{"compound": "trigonal In2Pt3Ag", "space_group": "P-3m1", "method": "ML-r²SCAN", "interband contribution to ε_2 at 2 eV": 9.3}
{"compound": "tetragonal Mg3Zr12Rh", "space_group": "P4/mmm", "method": "ML-r²SCAN", "absorption cross section per unit volume of a small sphere in water from 700 to 1350 nm [μm²/μm³]": 4.10}
{"compound": "AgMg2InS4", "space_group": "P-1", "system": "Mg on In's site, in the growth that favours it most", "method": "ML-r²SCAN+rVV10 with HSE06 band edges", "remark": "further charges may be stable", "energy of formation for net charge 0 with the electron chemical potential at the VBM [eV]": 1.18}
{"compound": "trigonal Th2Fe15Co3Rh60", "space_group": "P-3m1", "method": "ML-r²SCAN", "absolute spin polarisation at the Fermi level [%]": 0.6}
{"compound": "tetragonal Ba2Zn4Sn3Bi", "space_group": "P-4m2", "method": "ML-r²SCAN", "reflectance at 633 nm [%]": 54.1}
{"compound": "Zr5Ge3O", "space_group": "P63/mcm", "method": "ML-r²SCAN", "B/G": 1.57}
{"compound": "monoclinic Cs5TaO5", "space_group": "C2/c", "method": "ML-r²SCAN", "Fröhlich electron-phonon coupling parameter for holes": 12.3}
{"compound": "trigonal HfYPtAl", "space_group": "P-3m1", "method": "ML-r²SCAN", "C12 [GPa]": 90}
{"compound": "La6Al2SbS14", "space_group": "P3", "method": "ML-r²SCAN", "square of the maximum thickness-mode electromechanical coupling factor [%]": 6.34}
{"compound": "tetragonal SrMg2Ga2", "space_group": "I4/mmm", "method": "ML-r²SCAN", "reflectance at 650 nm [%]": 62.4}
{"compound": "rhombohedral Hf2PS2", "space_group": "R-3m", "method": "ML-r²SCAN+rVV10", "mean interband ε″ (800–2500 nm)": 5.5}
{"compound": "rhombohedral Ca2Zn3Ga5Ag9Sn3", "space_group": "R3", "method": "ML-r²SCAN", "Young modulus [GPa]": 49.5}
{"compound": "trigonal ordered GaMo2AuSe2.5S3.5", "space_group": "P3_221", "method": "ML-r²SCAN", "κ_L,min [W/m-K]": 0.549}
{"compound": "monoclinic Y4Co2Sr", "space_group": "Cm", "method": "ML-r²SCAN", "cohesive energy (E_coh) [eV per atom]": 3.92}
{"compound": "tetragonal Nd4PtAu3", "space_group": "P4/mmm", "method": "ML-r²SCAN", "colour parameter L*": 74.1}
{"compound": "RuAl(100) contact on TmNiSb(100)", "method": "ML-r²SCAN+rVV10 with HSE06 band edges", "remark": "this method failed a lab check; 4f levels left out", "E_F − E_v at the interface [eV]": 0.15}
{"compound": "cubic Ba2YFeO6", "space_group": "Fm-3m", "system": "300 K", "method": "ML-r²SCAN+U", "polycrystalline lattice thermal conductivity (100 nm grain size) [W/m-K]": 5.2}
{"compound": "hexagonal BaLaPd2Pt6B2", "space_group": "P6/mmm", "method": "ML-r²SCAN", "DOS(E_F) [per eV per atom]": 0.256}
{"compound": "monoclinic La24Y8Si3BAs8", "space_group": "C2/m", "method": "ML-r²SCAN", "absorption cross section per unit volume of a small sphere in water from 400 to 700 nm [μm²/μm³]": 19.5}
{"compound": "rhombohedral Sr9Be3Si4O20", "space_group": "R3m", "method": "ML-r²SCAN", "conduction-band density-of-states effective mass [m_0]": 0.49}
{"compound": "orthorhombic K2GeTe2", "space_group": "Immm", "system": "300 K", "method": "ML-r²SCAN+rVV10", "heat-capacity-weighted mean anharmonic linewidth relative to frequency (%)": 4.32}
{"compound": "rhombohedral Na2BaPbI6", "space_group": "R3", "method": "ML-r²SCAN+rVV10", "effective hole mass parallel to the ab plane [m_0]": 4.0}
{"compound": "tetragonal Sr4TaAl8FePt6", "space_group": "I4/m", "method": "ML-r²SCAN", "solar absorptance α_s (opaque) [%]": 40.6}
{"compound": "triclinic C6H9FN4S5", "space_group": "P-1", "method": "ML-r²SCAN with spin–orbit coupling", "r2SCAN band gap with spin-orbit coupling [eV]": 2.47}
{"compound": "V2MoN", "space_group": "P63/mmc", "method": "ML-r²SCAN", "absorption cross section per unit volume of a small sphere in water from 400 to 700 nm [μm²/μm³]": 9.6}
{"compound": "Pd(100)/Co2Si(001)", "method": "ML-r²SCAN+rVV10", "work function difference (film minus the substrate) [eV]": 0.40}
{"compound": "monoclinic Mn14H14F6O", "space_group": "Cc", "method": "ML-r²SCAN+rVV10", "ρ [g/cm3]": 4.23}
{"compound": "trigonal Be4Ta2O9", "space_group": "P-3c1", "method": "ML-r²SCAN+U", "upper limit of the phonon spectrum [1/cm]": 994}
{"compound": "orthorhombic Zn2GaTaN4", "space_group": "Pmn2_1", "method": "ML-HSE06", "predicted smallest direct gap including spin–orbit coupling (SOC) [eV]": 4.00}
{"compound": "orthorhombic CrZrTe5", "space_group": "Cmcm", "method": "ML-r²SCAN+rVV10", "absolute spin polarisation at the Fermi level [%]": 1.5}
{"compound": "NaSi2N3", "space_group": "P31", "system": "(10-10) surface, from the bulk band edges", "method": "ML-HSE06", "E_vac − E_CBM [eV]": -0.29}
{"compound": "tetragonal Cs4RhO4", "space_group": "I4/m", "method": "ML-r²SCAN shifted to the HSE06 gap", "direct absorption onset at α = 1 μm⁻¹ [eV]": 2.48}